Learned estimates of DFT results for possibly hypothetical materials (not simulated directly)

ML-r²SCAN+rVV10 run on F-43m BAs(111)A on P63/mmc K3P(0001) (remark: this method failed a lab check) finished: work of separation (WoS) = 0.88 J/m2
ML-r²SCAN+rVV10 run on amorphous HfNH (atomic ratio Hf:N:H = 23:17:60, mass density 2.353 g cm⁻³) (remark: a learned potential made the glass) finished: ΔE_f = -0.78 eV atom⁻¹
ML-r²SCAN+rVV10 with HSE06 band edges run on SrP in #189, N_P (remark: further charges may be stable) finished: (0/-1) defect level above the top of the valence band = 1.14 eV
ML-r²SCAN+rVV10 run on amorphous Al23.9Si21.2O8.2N46.7 (remark: a learned potential made the glass) finished: E-modulus = 233 GPa